Estimated by a model fitted to DFT

surrogate r2SCAN+rVV10 gives the LaRu2 (100)/Cd (10-11) interface an interfacial work of separation of 2.39 J m-2.
surrogate r2SCAN+rVV10 gives the Nd (0001)/V2B3 (111) interface an interfacial work of separation of 3.17 J m-2.
surrogate r2SCAN+rVV10 gives the WN (10-10)/Nd2O2Se (01-11) interface (remark: this method failed a lab check: work of separation) an interfacial work of separation of 0.84 J m-2.
surrogate r2SCAN+rVV10 predicts that Cmcm VB(111) on P6222 NbGe2(10-10) has an interfacial work of separation of 3.86 J m-2.
surrogate r2SCAN+rVV10 predicts that the NbIr3 (111)/GaSe (0001) (P63/mmc) interface (remark: this method failed a lab check: work of separation) has an interfacial work of separation of 1.16 J m-2.
surrogate r2SCAN+rVV10 gives the TaAs (001)/PdTe (10-10) interface an interfacial work of separation of 2.81 J m-2.
surrogate r2SCAN+rVV10 gives the HfH2 (112)/ZrTe2 (0001) interface an interfacial work of separation of 1.09 J m-2.
surrogate r2SCAN+rVV10 gives Fm-3m Cu(100) on Pnma SrZrO3(010) (remark: this method failed a lab check: work of separation) an interfacial work of separation of 1.38 J m-2.
surrogate r2SCAN+rVV10 predicts that Fm-3m PtSn2(110) on Cmcm Zr3AlN(010) has an interfacial work of separation of 3.45 J m-2.
surrogate r2SCAN+rVV10 predicts that the SmRh (100)/RbAu (110) interface (remark: this method failed a lab check: work of separation) has an interfacial work of separation of 1.45 J m-2.
surrogate r2SCAN+rVV10 predicts that the Li (110)/ScAl3 (111) interface has an interfacial work of separation of 1.55 J m-2.
surrogate r2SCAN+rVV10 predicts that the Ni (111)/KCl (100) interface (remark: this method failed a lab check: work of separation) has an interfacial work of separation of 0.39 J m-2.
surrogate r2SCAN+rVV10 gives the TiRu (110)/Ni (100) interface an interfacial work of separation of 4.86 J m-2.
surrogate r2SCAN+rVV10 gives the WS2 (0001)/MgB4 (001) interface an interfacial work of separation of 0.59 J m-2.
surrogate r2SCAN+rVV10 gives the LaMg (110)/TiRu (100) interface an interfacial work of separation of 3.65 J m-2.
surrogate r2SCAN+rVV10 predicts that the CoSn2 (100)/SrWO4 (101) interface (remark: this method failed a lab check: work of separation) has an interfacial work of separation of 0.46 J m-2.
surrogate r2SCAN+rVV10 gives the FePt (101)/LaCu2 (10-11) interface an interfacial work of separation of 3.04 J m-2.
surrogate r2SCAN+rVV10 gives P4/mmm CoPt(101) on P-3m1 SrMg2Sb2(10-11) (remark: this method failed a lab check: work of separation) an interfacial work of separation of 1.62 J m-2.
surrogate r2SCAN+rVV10 predicts that the HoS (100)/trigonal Pr2O3 (0001) interface (remark: this method failed a lab check: work of separation) has an interfacial work of separation of 1.14 J m-2.
surrogate r2SCAN+rVV10 gives the Cs2GeF6 (111)/Rb2Se (111) interface an interfacial work of separation of 0.2 J m-2.
surrogate r2SCAN+rVV10 predicts that the Ti2O3 (01-12)/AuZn (110) interface has an interfacial work of separation of 1.4 J m-2.
surrogate r2SCAN+rVV10 gives the FeRh (100)/RuSi (100) interface (remark: this method failed a lab check: work of separation) an interfacial work of separation of 4.24 J m-2.
surrogate r2SCAN+rVV10 gives P6/mmm YSi2(11-20) on Pnma Sr2Sn(100) (remark: this method failed a lab check: work of separation) an interfacial work of separation of 0.89 J m-2.
surrogate r2SCAN+rVV10 predicts that Pm-3m MgPd(110) on P63/mmc Hf2S(0001) has an interfacial work of separation of 3.15 J m-2.
surrogate r2SCAN+rVV10 gives the NiTe2 (0001)/Bi4O7 (010) interface (remark: this method failed a lab check: work of separation) an interfacial work of separation of 0.28 J m-2.
surrogate r2SCAN+rVV10 predicts that MoN (10−10) with an Au (001) overlayer (remark: this method has passed no lab check, and failed one on pairs that react) has an interfacial work of separation of 1.81 J m-2.
surrogate r2SCAN+rVV10 gives the LaH2 (111)/BaCu2Se2 (101) interface (remark: this method failed a lab check: work of separation) an interfacial work of separation of 1.42 J m-2.
surrogate r2SCAN+rVV10 predicts that the InBi (001)/HgCdTe2 (100) [zincblende (110)] interface (remark: this method failed a lab check: work of separation) has an interfacial work of separation of 0.28 J m-2.
surrogate r2SCAN+rVV10 predicts that I41md NbP(101) on F-43m InP(110) (remark: this method failed a lab check: work of separation) has an interfacial work of separation of 1.91 J m-2.
surrogate r2SCAN+rVV10 gives the CuInSe2 (110)/LaScO3 (001) interface an interfacial work of separation of 1.15 J m-2.
surrogate r2SCAN+rVV10 predicts that the Pd (111)/Th (111) interface has an interfacial work of separation of 4.68 J m-2.
surrogate r2SCAN+rVV10 gives the Cr3Si (111)/Ti2GaC (0001) interface an interfacial work of separation of 5.1 J m-2.